Approximate values from a learned model for possibly hypothetical materials

Pt₃In₄ in R-3m by ML-DFT (r2SCAN) → elastic constant (C11) 144 GPa